Within ML-DFT (r2SCAN), rhombohedral In16La15 (space group R-3m) is found to have an optical reflectivity R at 650 nm of 61.4 %.
orthorhombic Mn6WFe5 (space group Immm) was studied in ML-DFT (r2SCAN), where its spin polarization at the Fermi level equals -15 %.
Within ML-DFT (r2SCAN), cubic Ca2Ti3O8 (space group P4_332) is found to have a polaron mass for electrons of 5.5 m₀.
YMn9Ge6B8 (space group Pmmm) was studied in ML-DFT (r2SCAN), where its optical reflectivity R at 550 nm equals 50.1 %.
Within ML-DFT (PBEsol), Fe3Si7Sn18Pt9 (space group Fm-3m) is found to have a maximum local magnetic moment of 1.01 Bohr magnetons.
monoclinic Ti2BeNbAlFeB9 (space group C2/m) was studied in ML-DFT (r2SCAN), where its imaginary part of the interband dielectric function at 5 eV equals 10.2.
triclinic Ca3Y3GaNi18 (space group P1) was studied in ML-DFT (r2SCAN), where its figure of merit ρ0λ equals 19.8 ×10⁻¹⁶ Ω m².
orthorhombic RbLiThS3 (space group Cmcm) was studied in ML-r2SCAN + SOC, where its CB spin splitting equals 0.0 meV.